The ML-estimated Debye temperature associated with TlSbS6 is 185 K.